Surrogate-model predictions

Formula & Symmetry & Case & Functional & Remark & Result \\
\hline
hexagonal La$_{2}$O$_{3}$ & - & O-vacancy-assisted migration of O-site As, -1 charge state & ML-predicted r²SCAN & - & migration barrier 2.86 eV \\
HfO$_{2}$ & Pca2$_{1}$, orthorhombic & $\mathrm{Fe_{Hf}}$-$\mathrm{As_{Hf}}$ & ML-HSE06 & - & complex binding energy ($\mathrm{As_{Hf}}^{•}$ + $\mathrm{Fe_{Hf}}^{×}$ -> ($\mathrm{As_{Hf}}$–$\mathrm{Fe_{Hf}}$)$^{•}$, isolated defects minus complex) 0.27 eV \\
wurtzite GaN & - & $\mathrm{Te_{N}}$-$\mathrm{Fe_{Ga}}$ & ML-HSE06 & - & complex binding energy ($\mathrm{Fe_{Ga}}$′ + $\mathrm{Te_{N}}^{•}$ -> ($\mathrm{Fe_{Ga}}$–$\mathrm{Te_{N}}$)$^{×}$, isolated defects minus complex) 1.11 eV \\
α-quartz GeO2 & P3121 & Fe on Ge's site next to interstitial Be & surrogate HSE06 & - & complex binding energy ($\mathrm{Fe_{Ge}}$′ + $\mathrm{Be_{i}}^{•}$ -> ($\mathrm{Fe_{Ge}}$–$\mathrm{Be_{i}}$)$^{×}$, isolated defects minus complex) 2.02 eV \\
rutile SnO$_{2}$ & - & migration of the Ta interstitial, +2 charge state & estimated r²SCAN & - & migration barrier 1.6 eV \\
h-BN & P6$_{3}$/mmc, hexagonal & $\mathrm{Li_{B}}$-$\mathrm{Ge_{B}}$ & ML-estimated HSE06 & - & complex binding energy ($\mathrm{Ge_{B}}^{•}$ + $\mathrm{Li_{B}}$′ -> ($\mathrm{Ge_{B}}$–$\mathrm{Li_{B}}$)$^{×}$, isolated defects minus complex) 1.75 eV \\
w-AlN & - & $\mathrm{Zr_{Al}}$-$\mathrm{Sn_{Al}}$ & ML-predicted HSE06 & - & complex binding energy ($\mathrm{Sn_{Al}}^{•}$ + $\mathrm{Zr_{Al}}^{•}$ -> ($\mathrm{Sn_{Al}}$–$\mathrm{Zr_{Al}}$)$^{••}$, isolated defects minus complex) -0.55 eV \\
C & Fd$\bar{3}$m, cubic & $\mathrm{H_{i}}$-$\mathrm{Te_{C}}$ & ML-HSE06 & - & complex binding energy (E$_{F}$ at the CBM, isolated defects minus complex) 0.83 eV \\
4H-SiC & - & $\mathrm{Vac_{Si}}$-$\mathrm{Sc_{C}}$ & ML-estimated HSE06 & shallow levels aren't counted & (2+/+) thermodynamic transition level below the conduction band edge 2.98 eV \\
alpha-quartz SiO$_{2}$ & - & $\mathrm{K_{i}}$-$\mathrm{K_{i}}$ & estimated HSE06 & - & complex binding energy ($\mathrm{K_{i}}$′ + $\mathrm{K_{i}}^{•}$ -> ($\mathrm{K_{i}}$–$\mathrm{K_{i}}$)$^{×}$, isolated defects minus complex) 2.11 eV \\
fcc Ag & - & Ag-vacancy-assisted migration of Ag-site Cu & surrogate r²SCAN & - & migration barrier 0.62 eV \\
zircon (ZrSiO$_{4}$) & - & $\mathrm{Cl_{i}}$-$\mathrm{Ti_{Zr}}$ & estimated HSE06 & shallow levels aren't counted & (2-/3-) thermodynamic transition level above the valence band edge 6.27 eV \\
2H-WS$_{2}$ & - & $\mathrm{Sr_{W}}$-$\mathrm{Ge_{W}}$ & ML-estimated HSE06 & - & complex binding energy ($\mathrm{Ge_{W}}^{×}$ + $\mathrm{Sr_{W}}^{×}$ -> ($\mathrm{Ge_{W}}$–$\mathrm{Sr_{W}}$)$^{×}$, isolated defects minus complex) 0.89 eV \\
m-ZrO$_{2}$ & - & $\mathrm{O_{i}}$-$\mathrm{Al_{Zr}}$ & surrogate HSE06 & - & complex binding energy ($\mathrm{Al_{Zr}}$′ + $\mathrm{O_{i}}$′′ -> ($\mathrm{Al_{Zr}}$–$\mathrm{O_{i}}$)′′′, isolated defects minus complex) 0.05 eV \\
θ-Al$_{2}$O$_{3}$ & - & migration of the Ta interstitial, +2 charge state & ML-predicted r²SCAN & - & migration barrier 1.58 eV \\
zinc blende InP & - & P-vacancy-assisted migration of P-site Te, -2 charge state & estimated HSE06 & - & migration barrier 2.61 eV \\